Estimated by a model fitted to DFT

[ML-estimated hybrid DFT (HSE06)] ZnTe (F-43m), Cd on Zn's site next to P on Te's site: E_b (> 0 is attractive) for Cd_Zn[0] + P_Te[1−] -> (Cd_Zn–P_Te)[1−] = 0.16 eV
[ML-estimated hybrid DFT (HSE06)] wurtzite AlN (P63mc), Sc on Al's site next to Sn on Al's site: E_b (> 0 is attractive) for neutral defects = 0.22 eV
[ML-predicted hybrid DFT (HSE06)] monoclinic Ga₂O₃, Kᵢ–Ti_Ga (remark: shallow levels aren't counted): double donor level (2+/1+) above E_v = 3.13 eV
[ML-hybrid DFT (HSE06)] θ-Al₂O₃ (C2/m, No. 12), diffusion of oxygen-site arsenic via oxygen vacancies, singly negative: migration barrier = 4.26 eV
[ML-predicted hybrid DFT (HSE06)] CdTe, Na_Cd–Al_Cd: E_b (> 0 is attractive) for Al_Cd[1+] + Na_Cd[1−] -> (Al_Cd–Na_Cd)[0] = 0.37 eV
[estimated hybrid DFT (HSE06)] 4H-SiC, C_Si–Ag_Si: E_b (> 0 is attractive) for neutral defects = 0.67 eV
[surrogate hybrid DFT (HSE06)] monoclinic HfO₂, Liᵢ–Y_Hf (remark: shallow levels aren't counted): donor level (1+/0) above E_v = 0.28 eV
[surrogate hybrid DFT (HSE06)] α-quartz SiO₂ (P3₂21, No. 154), Kᵢ–Cuᵢ: E_b (> 0 is attractive) for Cuᵢ[1−] + Kᵢ[1−] -> (Cuᵢ–Kᵢ)[2−] = 0.01 eV
[surrogate hybrid DFT (HSE06)] wurtzite GaN (P63mc), Br on N's site next to interstitial Ga: E_b (> 0 is attractive) for Br_N[0] + Gaᵢ[1+] + e⁻ -> (Br_N–Gaᵢ)[0] = 0.5 eV
[ML-predicted hybrid DFT (HSE06)] bromellite (BeO), Fᵢ–In_Be (remark: shallow levels aren't counted): transition level (0/2−) above E_v = 7.74 eV
[ML-predicted hybrid DFT (HSE06)] anatase TiO₂ (I4₁/amd, No. 141), V_Ti–O_Ti (remark: shallow levels aren't counted): transition level (4−/6−) above E_v = 3.65 eV
[ML-predicted hybrid DFT (HSE06)] zinc-blende ZnS (F4̄3m, No. 216), diffusion of sulfur-site nitrogen via sulfur vacancies, net charge 0: migration barrier = 2.59 eV
[surrogate hybrid DFT (HSE06)] 2H-WSe₂, Sn_W–Mo_W (remark: shallow levels aren't counted): acceptor level (0/1−) above E_v = 0.33 eV
[ML-DFT (r2SCAN)] rutile SnO₂ (P4₂/mnm, No. 136), diffusion of oxygen-site tellurium via oxygen vacancies, doubly positive: migration barrier = 2.65 eV
[surrogate hybrid DFT (HSE06)] InP, Nb_In–La_In: E_b (> 0 is attractive) for neutral defects = 0.11 eV
[ML-estimated hybrid DFT (HSE06)] monoclinic ZrO₂ (P2₁/c, No. 14), diffusion of oxygen-site arsenic via oxygen vacancies, singly negative: migration barrier = 3.09 eV
[estimated DFT (r2SCAN)] GaP (F-43m), Mn migration by the vacancy mechanism, zinc-blende, on Ga's site, paired with a vacancy of Ga, charge +1: migration barrier = 2.38 eV
[ML-estimated hybrid DFT (HSE06)] zinc-blende SiGe, Ni_Ge–C_Si, an ordered alloy (remark: shallow levels aren't counted): acceptor level (0/1−) above E_v = 0.54 eV
[surrogate hybrid DFT (HSE06)] cubic Y2O3 (Ia-3), C on O's site next to interstitial H (remark: shallow levels aren't counted): donor level (1+/0) above E_v = 3.35 eV
[ML-predicted hybrid DFT (HSE06)] orthorhombic YF₃ (Pnma, No. 62), zirconium hopping between interstitial positions, doubly positive: migration barrier = 1.9 eV
[surrogate hybrid DFT (HSE06)] HfSiO₄ (I4₁/amd, No. 141), V_O–Sc_Si: E_b (> 0 is attractive) for Sc_Si[1−] + V_O[1−] -> (Sc_Si–V_O)[2−] = 0.2 eV
[estimated hybrid DFT (HSE06)] molybdenite (MoS₂) (P6₃/mmc, No. 194), Si_Mo–Se_S: E_b (> 0 is attractive) for E_F at midgap = 0 eV
[surrogate hybrid DFT (HSE06)] HfZrO₄ (Pc, No. 7), Sc_Zr–Al_Zr, an ordered alloy: E_b (> 0 is attractive) for Al_Zr[1+] + Sc_Zr[0] -> (Al_Zr–Sc_Zr)[1+] = 1.21 eV
[ML-predicted hybrid DFT (HSE06)] MgO, In_Mg–B_Mg: E_b (> 0 is attractive) for B_Mg[1+] + In_Mg[1+] -> (B_Mg–In_Mg)[2+] = -0.06 eV